Estimated by a model fitted to DFT

baddeleyite-type hafnium dioxide, complex of a substitutional Te impurity at the O site and a substitutional P impurity at the Hf site by surrogate HSE06 -> binding energy (positive if they attract) (P_Hf(+1) + Te_O(+6) → P_Hf–Te_O(+7)) 0.82 eV
gallium(III) nitride (GaN), complex of Na in an interstitial position and a substitutional Si impurity at the Ga site by ML-estimated HSE06 -> binding energy (positive if they attract) (Si_Ga(+1) + Na_i(+1) → Si_Ga–Na_i(+2)) -0.49 eV
monoclinic zirconium oxide, complex of a substitutional Cl impurity at the O site and a substitutional Ba impurity at the Zr site by estimated HSE06 -> binding energy (positive if they attract) (Ba_Zr(0) + Cl_O(+3) → Ba_Zr–Cl_O(+3)) 1.27 eV
beta-silicon nitride, complex of a substitutional Hf impurity at the Si site and a substitutional Fe impurity at the Si site by ML-HSE06 -> binding energy (positive if they attract) (Fe_Si(-1) + Hf_Si(0) → Fe_Si–Hf_Si(-1)) 0.2 eV
cubic yttrium(III) oxide, complex of a substitutional P impurity at the O site and a substitutional Mg impurity at the Y site by estimated HSE06 -> binding energy (positive if they attract) (Mg_Y(-1) + P_O(+5) → Mg_Y–P_O(+4)) 3.22 eV
aluminum nitride (AlN), complex of Co in an interstitial position and a substitutional Te impurity at the N site by estimated HSE06 -> binding energy (positive if they attract) (Fermi level at the valence band's top) -1.63 eV
α-quartz silicon dioxide [P3$_2$21], complex of Na in an interstitial position and F in an interstitial position by ML-predicted HSE06 -> binding energy (positive if they attract) (F_i(0) + Na_i(+1) → F_i–Na_i(+1)) 0.25 eV
β-gallia, complex of Li in an interstitial position and a substitutional Sn impurity at the Ga site by estimated HSE06 -> binding energy (positive if they attract) (Sn_Ga(+1) + Li_i(+1) + 2 e⁻ → Sn_Ga–Li_i(0)) -0.27 eV
HfZrO4 [Pc], Y on Zr's site next to interstitial O, an ordered alloy by surrogate HSE06 -> binding energy (positive if they attract) (Fermi level at the host's own trapped hole's level) 0.61 eV
h-boron nitride, complex of a substitutional Sb impurity at the B site and a substitutional C impurity at the N site by ML-HSE06 -> binding energy (positive if they attract) (C_N(-1) + Sb_B(0) → C_N–Sb_B(-1)) 1.02 eV
bixbyite indium sesquioxide, complex of Cr in an interstitial position and a substitutional Al impurity at the In site by surrogate HSE06 -> binding energy (positive if they attract) (Al_In(0) + Cr_i(+3) → Al_In–Cr_i(+3)) 0.58 eV
alpha-aluminium oxide, complex of a substitutional P impurity at the O site and a substitutional P impurity at the Al site by ML-predicted HSE06 -> binding energy (positive if they attract) (P_Al(-2) + P_O(-1) → P_Al–P_O(-3)) 0.93 eV
magnesia (MgO), complex of a vacant O site and a substitutional Nb impurity at the Mg site by surrogate HSE06 -> binding energy (positive if they attract) (Nb_Mg(+2) + v_O(+1) → Nb_Mg–v_O(+3)) -0.53 eV
beta-silicon carbide, complex of a substitutional P impurity at the Si site and a substitutional Be impurity at the Si site by ML-predicted HSE06 -> binding energy (positive if they attract) (Fermi level at mid-gap) 0.86 eV
C [Fd-3m], Be on C's site next to Ga on C's site by ML-estimated HSE06 -> binding energy (positive if they attract) (between neutral defects) 4.57 eV
gallium(III) arsenide (GaAs), complex of a vacant As site and a substitutional Ge impurity at the Ga site by ML-estimated HSE06 -> binding energy (positive if they attract) (between neutral defects) 1.48 eV